# Estimates from a network trained on simulations for known or invented materials

SrHfGe4Pb2O15 (space group Cc), at 300 K by ML-r²SCAN → phonon frequency below which 50% of the heat is carried 41.3 1/cm
ordered NaI₃.₅Cl₃.₅ (space group P2₁) by ML-r2SCAN with spin–orbit coupling → r2SCAN E_g w/ SOC 1.38 eV
TaMo₇ (space group P1̄) by ML-r²SCAN → lowest plasmon energy 11.1 eV
Li₂PuTi₂O₆ (space group P2₁) by ML-r2SCAN+U → maximum local spin magnetic moment μ_spin within a sphere 4.56 Bohr magnetons
Mg₅GaSb (space group P4/mmm) by ML-r²SCAN → predicted E_g^SOC 0.00 eV
PdZrCl₆ (space group R3̄) by ML-r2SCAN+U → elastic modulus (E) 23.4 GPa
C₁₄I₁₅Cl₂BeP₃ (space group P1̄) by ML-r²SCAN → E_g (r2SCAN, no SOC) 2.09 eV
ZrPtSn (space group Pnma) by ML-r²SCAN (remark: probably metallic, and in good metals electrons carry most of the heat) → amorphous limit of the lattice thermal conductivity 0.678 W m-1 K-1